formula  symmetry  system  theory  remark  result
rhombohedral La$_2$CuAl  R3m, No. 160  -  ML-r²SCAN  -  largest principal value of ω$_p$ 2.68 eV
Al5PdGa2  Pbam  -  ML-r²SCAN  -  crystallographic density D$_x$ 4.86 g cm⁻³
monoclinic Na$_2$MnU$_3$O$_{11}$  P2$_1$/c, No. 14  -  ML-r²SCAN+U  -  Curie-Weiss temperature θ$_{CW}$ 12 K
La3Ag13BiS10  P21/m  -  ML-r²SCAN  -  interband contribution to ε$_2$ at 5 eV 7.75
Cu6ZnAu  Pm-3  -  ML-r²SCAN  -  interband contribution to ε$_2$ at 2 eV 11.0
orthorhombic metaboric acid (HBO$_2$)  P2$_1$2$_1$2$_1$, No. 19  substitutional Nb impurity at the H site, at the defect's most favorable μ limit  ML-r²SCAN with HSE06 band edges  further charges may be stable  formation energy at the VBM for charge state -1 12.14 eV
orthorhombic ScGaN$_2$  Pmc2$_1$, No. 26  -  ML-r²SCAN  -  reflectance R (hν < E$_g$) 0.176
MgSnF4  P-1  -  ML-r²SCAN  -  highest phonon frequency ω$_{max}$ 570 cm⁻¹